ML estimates for materials that may not exist:

We ran ML-r2SCAN on RuO [No. 123] and found that its estimated VBM–CBM gap is 0.00 eV.
We ran ML-r²SCAN with HSE06's shift on a-Ge₃₀S₂₀Se₂₆Te₂₄ (remark: a learned potential made the glass; this method failed a lab check) and found that its estimated optical gap E_opt from Tauc extrapolation is 1.13 eV.
We ran ML-r²SCAN+rVV10 on the (1-10) surface of InSn7As2 [P1] and found that its γ_surf is 0.65 J/m^2.
When the InPSb (Sb content 31.25%)/HgCdS (Hg content 62.5%) heterojunction, (001) orientation, at the in-plane lattice constant of InAs₀.₈₇₅P₀.₁₂₅ is calculated with ML-HSE06 + SOC (remark: this method failed a lab check), the barrier height for electrons going from InP₀.₆₈₇₅Sb₀.₃₁₂₅ to Hg₀.₆₂₅Cd₀.₃₇₅S is -0.60 eV.
When the (101̄) face of Sr₇Au₅ [No. 12] is calculated with ML-r2SCAN, the vacuum work function is 2.60 eV.
We ran ML-r2SCAN on Sn and Si on each other's sites in Ni4SnSi3 [P21/m] (charge: 0) and found that its site-exchange energy for two neighboring atoms is 0.16 eV.
We ran ML-r²SCAN+rVV10 on the Ti (0001)–YF₃ (010) (β-YF3 structure) interface (remark: this method failed a lab check) and found that its work of separation is 0.98 J/m^2.
When a-Al₀.₃₇La₀.₃₄Si₀.₂₉O₁.₆₄₅ is calculated with ML-r²SCAN with HSE06's shift (remark: a learned potential made the glass; this method failed a lab check), the estimated optical gap E_opt from Tauc extrapolation is 6.27 eV.